Rough figures, taken from calculations and perturbed at random.

Method: approximate HSE06 hybrid DFT; property: segregation energy (from the interior of GaSb); structure: Se_Sb at the InAs/GaSb(001) interface (1.33×10¹⁴ per cm²); value: -0.21 eV.
Note on As_N at the In₀.₂₅Ga₀.₇₅N/GaN(0001) interface (0.71×10¹⁴ per cm²): segregation energy (from the interior of In0.25Ga0.75N) with approximate r2SCAN meta-GGA is -0.05 eV.
The approximate r2SCAN meta-GGA segregation energy (from the interior of In0.5Al0.5P) for S in place of P at the interface of In0.5Al0.5P on In0.5Ga0.5P(001) (0.78×10¹⁴ per cm²) is about -0.01 eV.
At the approximate r2SCAN meta-GGA level, the segregation energy (from the interior of In0.5Ga0.5As) for Mg substituting for Ga or In at the In₀.₅Ga₀.₅As/InP(001) interface (0.72×10¹⁴ per cm²) is 0.00 eV.
Result for substitutional Al on Ge or Si sites at the Si₀.₅Ge₀.₅/Si(111) interface (0.65×10¹⁴ per cm²) (remark: the alloy is an ordered stand-in), approximate r2SCAN meta-GGA level, segregation energy (from the interior of Si0.5Ge0.5): 0.1 eV.
Next is Al in place of Ge or Si at the interface of Ge on Si(110) (1.59×10¹⁴ per cm²), where approximate HSE06 hybrid DFT puts the segregation energy (from the interior of Ge) at about 0.06 eV.
The approximate HSE06 hybrid DFT result for the segregation energy (from the interior of In0.5Ga0.5P) of Se substituting for As or P at the In₀.₅Ga₀.₅P/GaAs(001) interface (1.56×10¹⁴ per cm²) is -0.01 eV.
Our approximate r2SCAN meta-GGA estimate of the segregation energy (from the interior of GaAs) for the fluorine interstitial at the interface between In₀.₅Ga₀.₅P and the GaAs(001) substrate (1.56×10¹⁴ per cm²) is about -0.34 eV.
